Machine-learning estimates, not calculations

{"compound": "cubic Si(110) on cubic CsPbCl3(100)", "method": "ML-predicted r2SCAN+rVV10", "ideal work of separation [J m-2]": 0.83}
{"compound": "fcc Pb(111) on orthorhombic ZrPtGe(101)", "method": "ML-predicted r2SCAN+rVV10", "ideal work of separation [J m-2]": 1.78}
{"compound": "orthorhombic Cu2SnTe3(101) on trigonal CaI2(0001)", "method": "ML-predicted r2SCAN+rVV10", "remark": "this method failed a lab check: work of separation", "ideal work of separation [J m-2]": 0.19}
{"compound": "orthorhombic Cu2GeTe3(010) on tetragonal CuMnAs(100)", "method": "ML-predicted r2SCAN+rVV10", "ideal work of separation [J m-2]": 1.06}
{"compound": "tetragonal Ga2AsP(100) [zincblende (110)] on cubic AlAs(110)", "method": "ML-predicted r2SCAN+rVV10", "ideal work of separation [J m-2]": 1.97}
{"compound": "P63/mmc Ru2B3(10-10) on I-42d AgInS2(101)", "method": "ML-predicted r2SCAN+rVV10", "remark": "this method failed a lab check: work of separation", "ideal work of separation [J m-2]": 1.79}
{"compound": "β-Mn-type Mo3Al2C(110) on fcc Pt(110)", "method": "ML-predicted r2SCAN+rVV10", "ideal work of separation [J m-2]": 5.56}
{"compound": "monoclinic TaAs2(20-1) on hexagonal PtSb(10-10)", "method": "ML-predicted r2SCAN+rVV10", "ideal work of separation [J m-2]": 1.15}